{"formula": "ordered K0.75Na0.25GaO2", "sg": "P21, No. 4", "xc": "ML-HSE06", "ε∞": 2.76}
{"formula": "Bi4MgAl6O16", "sg": "R3", "xc": "ML-r2SCAN", "r2SCAN electronic dielectric constant": 4.43}
{"formula": "Bi2Te2Se", "sg": "P21/m, No. 11", "xc": "ML-r2SCAN", "r2SCAN electronic dielectric constant": 24.0}
{"formula": "Al2SiO5", "sg": "I41/amd, No. 141", "xc": "ML-HSE06", "ε∞": 2.80}
{"formula": "BaNdScRuO6", "sg": "I-4, No. 82", "xc": "ML-r2SCAN", "ε∞": 6.38}
{"formula": "PtRhSnO6", "sg": "P42nm, No. 102", "xc": "ML-HSE06", "ε∞": 8.5}
{"formula": "BaFe2OS2", "sg": "Pmmn, No. 59", "xc": "ML-r2SCAN and HSE06", "ε∞": 6.04}
{"formula": "CuScSe2", "sg": "P3m1, No. 156", "xc": "ML-r2SCAN", "ε∞": 10.5}
{"formula": "GeAsSe", "sg": "Pnna, No. 52", "xc": "ML-r2SCAN", "ε∞": 8.6}
{"formula": "Ba2SrBeSe4", "sg": "P2/m, No. 10", "xc": "ML-r2SCAN and r2SCAN+rVV10", "ε∞": 5.01}
{"formula": "pyrochlore samarium pyrogermanate", "xc": "ML-HSE06", "ε∞": 4.00}
{"formula": "Na2PbO3", "sg": "C2/m", "xc": "ML-HSE06", "ε∞": 3.76}